Surrogate-model predictions.

Ca₃Sn₂ZrN₆ (calcium tin zirconium nitride) (C2/m, monoclinic) by ML-r2SCAN -> maximum phonon gap 0 cm-1
Y3Ga5S12 (Pcca) by ML-r2SCAN -> maximum phonon gap 11 cm-1